Estimated by a model fitted to DFT

At the surrogate r2SCAN+rVV10 level, Cmcm ScSi(111) on Pm$\bar{3}$m Sr$_3$BiN(100) (remark: this method failed a lab check: work of separation) shows an interfacial work of separation of 1.28 J m⁻².
At the surrogate r2SCAN+rVV10 level, R$\bar{3}$c FeBO$_3$(10$\bar{1}$1) on Pnma SrCaSi(100) shows an interfacial work of separation of 2.15 J m⁻².
At the surrogate r2SCAN+rVV10 level, Pnma Pd$_3$B(110) on Cmc2$_1$ Ag$_2$GeS$_3$(100) (remark: this method failed a lab check: work of separation) shows an interfacial work of separation of 1.31 J m⁻².
At the surrogate r2SCAN+rVV10 level, Pm$\bar{3}$m YZn(100) on I4/mcm Mo$_2$B(001) shows an interfacial work of separation of 3.6 J m⁻².
At the surrogate r2SCAN+rVV10 level, I4/mmm K$_2$HgO$_2$(001) on I$\bar{4}$2d CaGeN$_2$(001) shows an interfacial work of separation of 0.83 J m⁻².
At the surrogate r2SCAN+rVV10 level, Pnma Ni$_3$B(010) on P$\bar{3}$m1 MgBe$_2$N$_2$(0001) (remark: this method failed a lab check: work of separation) shows an interfacial work of separation of 2.27 J m⁻².
According to surrogate r2SCAN+rVV10, Im-3m Mo(110) on P21/c Ca3WO6(010) (remark: this method failed a lab check: work of separation) has an interfacial work of separation of 2.17 J m⁻².
At the surrogate r2SCAN+rVV10 level, I4/mmm In(101) on Fd$\bar{3}$m MgAl$_2$O$_4$(110) (remark: this method failed a lab check: work of separation) shows an interfacial work of separation of 0.67 J m⁻².
According to surrogate r2SCAN+rVV10, Fm$\bar{3}$m YB$_{12}$(111) on F$\bar{4}$3m CdTe(100) (remark: this method failed a lab check: work of separation) has an interfacial work of separation of 1.37 J m⁻².
At the surrogate r2SCAN+rVV10 level, P$\bar{3}$m1 MgCl$_2$(0001) on I4/mmm K$_2$UO$_4$(001) shows an interfacial work of separation of 0.22 J m⁻².
According to surrogate r2SCAN+rVV10, P6/mmm YCo5(10-10) on P63/mmc K3Bi(10-11) (remark: this method failed a lab check: work of separation) has an interfacial work of separation of 1.27 J m⁻².
According to surrogate r2SCAN+rVV10, C2/m As2Te3(001) on Fm-3m PbS(111) has an interfacial work of separation of 0.39 J m⁻².
At the surrogate r2SCAN+rVV10 level, I4/m Ti$_5$Se$_4$(110) on Pm$\bar{3}$m ZrIr$_3$(100) shows an interfacial work of separation of 2.66 J m⁻².
According to surrogate r2SCAN+rVV10, P$\bar{6}$m2 MoP(10$\bar{1}$1) on C2/m In$_2$Ge$_2$O$_7$(111) (remark: this method failed a lab check: work of separation) has an interfacial work of separation of 2.08 J m⁻².
According to surrogate r2SCAN+rVV10, I4/m Zr$_5$Te$_4$(110) on P2$_1$3 RhSi(110) has an interfacial work of separation of 1.27 J m⁻².
According to surrogate r2SCAN+rVV10, Pm$\bar{3}$m CuAu$_3$(110) on Fm$\bar{3}$m Li$_3$Sb(110) (remark: this method failed a lab check: work of separation) has an interfacial work of separation of 1.76 J m⁻².
At the surrogate r2SCAN+rVV10 level, a Pt(001)/ilmenite-structured ZnTiO$_3$(10$\bar{1}$4) stack (remark: this method failed a lab check: a work of adhesion's change between two substrates) shows an interfacial work of separation of 1.3 J m⁻².
According to surrogate r2SCAN+rVV10, I4/mmm Gd2BiO2(101) on Pbcn V2C(110) has an interfacial work of separation of 3 J m⁻².
According to surrogate r2SCAN+rVV10, P21/c Co2Al9(101) on P-3m1 PtSe2(0001) has an interfacial work of separation of 1.32 J m⁻².
At the surrogate r2SCAN+rVV10 level, P6/mmm YCu$_5$(10$\bar{1}$0) on P$\bar{6}$m2 WN(10$\bar{1}$0) shows an interfacial work of separation of 2.73 J m⁻².
According to surrogate r2SCAN+rVV10, Im-3m Li(100) on I-42d CaGeN2(001) (remark: this method failed a lab check: work of separation) has an interfacial work of separation of 1.96 J m⁻².
At the surrogate r2SCAN+rVV10 level, P6/mmm VB$_2$(10$\bar{1}$1) on Im$\bar{3}$m Mo(111) shows an interfacial work of separation of 4.03 J m⁻².
According to surrogate r2SCAN+rVV10, P4$_2$/n Zr$_3$Si(100) on F$\bar{4}$3m ZnS(110) (remark: this method failed a lab check: work of separation) has an interfacial work of separation of 2.35 J m⁻².
According to surrogate r2SCAN+rVV10, P4/mmm NbRu(110) on R$\bar{3}$c NaNO$_3$(0001) (remark: this method failed a lab check: work of separation) has an interfacial work of separation of 3.16 J m⁻².
At the surrogate r2SCAN+rVV10 level, a Cd(0001)/FeSi-structured CoSi(001) stack (remark: this method has passed no lab check, and failed one on pairs that react) shows an interfacial work of separation of 1.7 J m⁻².
According to surrogate r2SCAN+rVV10, Pm-3m VTc(110) on P4/nmm LaOF(101) (remark: this method failed a lab check: work of separation) has an interfacial work of separation of 1.37 J m⁻².
According to surrogate r2SCAN+rVV10, Fm-3m HgPo(110) on I-4 Ni3P(110) has an interfacial work of separation of 1.74 J m⁻².
At the surrogate r2SCAN+rVV10 level, P-421m BaSe3(100) on P63/mmc GaS(0001) shows an interfacial work of separation of 0.19 J m⁻².
According to surrogate r2SCAN+rVV10, P6$_3$/mmc Ru(0001) on P6$_3$/mmc Ti$_3$AlC$_2$(0001) has an interfacial work of separation of 5.5 J m⁻².
According to surrogate r2SCAN+rVV10, R$\bar{3}$m LiPb(11$\bar{2}$0) on I$\bar{4}$2d CuAlS$_2$(101) (remark: this method failed a lab check: work of separation) has an interfacial work of separation of 0.84 J m⁻².
At the surrogate r2SCAN+rVV10 level, Pm$\bar{3}$m TmAu(111) on F$\bar{4}$3m InP(111)A (remark: this method failed a lab check: work of separation) shows an interfacial work of separation of 2.4 J m⁻².
According to surrogate r2SCAN+rVV10, Pnnm CrB$_4$(001) on Pnma Co$_2$Si(001) has an interfacial work of separation of 4.03 J m⁻².